| Compound | Symmetry | Functional | Root-mean-square Fermi velocity [×10⁵ m/s] |
|---|---|---|---|
| Au<sub>2</sub>Ag<sub>3</sub>Ti<sub>8</sub> | Cmmm | ML-r²SCAN | 2.90 |
| CoPd<sub>2</sub>Zr<sub>3</sub> | P4/mmm | ML-r²SCAN | 3.85 |
| Ti<sub>5</sub>Ge<sub>6</sub> | Cmmm | ML-r²SCAN | 3.00 |
| SrLa4Te5 | C2/m | ML-r2SCAN+rVV10 | 5.00 |